Values estimated by a neural network for materials that may not exist.

Sc3Co3SnSi2 (P-62m) | ML-r2SCAN | Fermi-level density of states: 0.379 per eV per atom
LaRhPd4 (Cmmm) | ML-r2SCAN | reflectance at a wavelength of 450 nm: 57.5 %